Estimates, from a fitted model

For each compound: ML-estimated volume per atom [Å³]; ML-estimated formation energy [eV/at.]; ML-estimated modulus of compression [GPa]; ML-estimated Young's modulus [GPa]
O₃H₃I = 11.42 -0.59 20 30.2
K₂BeI₄ = 39.0 -1.30 12 14.2
La0.2Ce0.8Mg7O12 = 10.62 -2.78 130 194
Ba₂GeO₄ (barium orthogermanate) = 17.03 -2.83 74 86
BaTl₂O₄ = 15.74 -1.50 110 93
CsLi5MnO14V4 = 13.28 -2.44 56 67
H₁₀C₄CsClF₂ = 11.75 -0.61 10 13.2
TaMoC = 12.82 -0.48 290 391
Ba3B3Fe2ClS9 = 22.3 -1.34 44 50.0
C₉H₆BrCl₂O = 12.89 -0.09 10 10.8
BaH₄C₄SO₄ = 11.71 -0.96 23 28.3
Ni₂Ca(AsO₃)₂ = 12.87 -1.74 80 105
CdP2H8Cl2O6 = 12.12 -1.27 21 26.2
AlGa2CuO6 = 10.03 -2.19 180 230
O₈ReSc₃ = 11.15 -3.10 180 204
Rb₂SnI₆O₁₈ = 16.65 -0.74 26 39.1